formula	theory	remark	result
cubic SrF2(110) on top of trigonal CaMg2As2(0001)	ML-r2SCAN+rVV10 with HSE06 band edges	-	hole barrier from SrF2 into CaMg2As2 -6.52 eV
cubic Li2Te(111) on top of trigonal HfS2(0001)	ML-r2SCAN+rVV10 with HSE06 band edges	-	hole barrier from Li2Te into HfS2 1.51 eV
rhombohedral Sr3V2O8(0001) on top of orthorhombic YAlO3(001), coincidence cell 3	ML-r2SCAN+rVV10 with HSE06 band edges	-	hole barrier from Sr3V2O8 into YAlO3 -0.92 eV
P63mc GaN(10-10) on F-43m BP(100)	ML-r2SCAN+rVV10 with HSE06 band edges	-	hole barrier from GaN into BP -1.82 eV
tetragonal SnO2(100) on top of tetragonal YVO4(100)	ML-r2SCAN+rVV10 with HSE06 band edges	-	hole barrier from SnO2 into YVO4 0.10 eV
rhombohedral Al2O3(01-12) on top of tetragonal CuBS2(110)	ML-r2SCAN+rVV10 with HSE06 band edges	-	hole barrier from Al2O3 into CuBS2 -3.03 eV
tetragonal MgF2(110) on top of cubic ZrO2(110)	ML-r2SCAN+rVV10 with HSE06 band edges	-	hole barrier from MgF2 into ZrO2 -3.12 eV
hexagonal CuAlO2(10-10) on top of cubic Xe(110)	ML-r2SCAN+rVV10 with HSE06 band edges	-	hole barrier from CuAlO2 into Xe 2.09 eV
orthorhombic Bi2MoO6(120) on top of orthorhombic Si2CN4(100)	ML-r2SCAN+rVV10 with HSE06 band edges	-	hole barrier from Bi2MoO6 into Si2CN4 -0.81 eV
tetragonal Bi2MgO6(101) on top of cubic SrTiO3(100)	ML-r2SCAN+rVV10 with HSE06 band edges	-	hole barrier from Bi2MgO6 into SrTiO3 -0.55 eV
rhombohedral RbLaO2(0001) on top of tetragonal AlInP2(100) [zincblende (110)]	ML-r2SCAN+rVV10 with HSE06 band edges	-	hole barrier from RbLaO2 into AlInP2 1.04 eV
rhombohedral Bi2Te3(0001) on top of tetragonal AgTaF6(102)	ML-r2SCAN+rVV10 with HSE06 band edges	-	hole barrier from Bi2Te3 into AgTaF6 2.10 eV
Fm-3m BaF2(111) on Amm2 BaTiO3(100)	ML-r2SCAN+rVV10 with HSE06 band edges	-	hole barrier from BaF2 into BaTiO3 -2.46 eV
rhombohedral KDyS2(10-14) on top of tetragonal SnO2(101), coincidence cell 3	ML-r2SCAN+rVV10 with HSE06 band edges	4f levels left out	hole barrier from KDyS2 into SnO2 1.90 eV
tetragonal PrOBr(001) on top of cubic BaSnO3(110)	ML-r2SCAN+rVV10 with HSE06 band edges	4f levels left out	hole barrier from PrOBr into BaSnO3 0.17 eV
cubic AlAs(100) on top of orthorhombic Sr3Sn2O7(100)	ML-r2SCAN+rVV10 with HSE06 band edges	-	hole barrier from AlAs into Sr3Sn2O7 3.18 eV
orthorhombic GdGaO3(100) on top of TiO2(101) (P4_2/mnm)	ML-r2SCAN+rVV10 with HSE06 band edges	4f levels left out	hole barrier from GdGaO3 into TiO2 -1.14 eV
Fm-3m SnTe(100) on P-31m SrSb2O6(10-12)	ML-r2SCAN+rVV10 with HSE06 band edges	-	hole barrier from SnTe into SrSb2O6 4.33 eV
cubic ZnGa2O4(110) on top of hexagonal MoSe2(0001)	ML-r2SCAN+rVV10 with HSE06 band edges	-	hole barrier from ZnGa2O4 into MoSe2 -2.85 eV
hexagonal BaAgP(0001) on top of tetragonal InGaAs2(100) [zincblende (110)]	ML-r2SCAN+rVV10 with HSE06 band edges	-	hole barrier from BaAgP into InGaAs2 0.78 eV
rhombohedral RbLuO2(10-14) on top of hexagonal MoTe2(0001), coincidence cell 2	ML-r2SCAN+rVV10 with HSE06 band edges	-	hole barrier from RbLuO2 into MoTe2 -0.27 eV
monoclinic BiO2(11-1) on top of tetragonal HgCdTe2(001) [zincblende (100)]	ML-r2SCAN+rVV10 with HSE06 band edges	-	hole barrier from BiO2 into HgCdTe2 -1.97 eV
tetragonal InGaP2(100) [zincblende (110)] on top of monoclinic PbTi3O7(001)	ML-r2SCAN+rVV10 with HSE06 band edges	-	hole barrier from InGaP2 into PbTi3O7 1.60 eV
trigonal BaMg2As2(0001) on top of cubic Si(100)	ML-r2SCAN+rVV10 with HSE06 band edges	-	hole barrier from BaMg2As2 into Si -0.48 eV